Estimates, from a fitted model

Columns: ML-estimated formation enthalpy [eV/atom]; ML-estimated Debye temperature [K]
Cr3 Cs1 O5, -2.28 420
Na3MoN3, -0.47 390
Cd4 Ni1 S1 Se2 Te2, -0.52 180
N1 Ti3 Zn1, -0.95 530
sodium erbium tetrafluoride, -4.00 360
Ni5 Pd1, -0.03 410
VGePS6, -0.54 230
Ni3 Si1 Zr2, -0.74 420
Pt3 S16 Se1 Sn6, -0.50 240
CaFeCO4F, -2.35 470
Al8 Co4 Pr1, -0.49 510
Ca1 Mn3 O13 Zn6, -1.99 510
Pt1 Ti4, -0.48 330
Ag2P7, -0.08 330
Tm<sub>0.92</sub>Zr<sub>0.08</sub>P<sub>5</sub>, -0.59 380
SbW2, 0.14 280